ML estimates for materials that may not exist:

Pt6AuAs (C2/m)
functional: ML-r2SCAN meta-GGA
ρλ product along the best axis: 11.2 ×10⁻¹⁶ Ω m²

LiSrScSe3 (Cmcm)
functional: ML-r2SCAN+SOC
r2SCAN band gap with spin-orbit coupling: 1.48 eV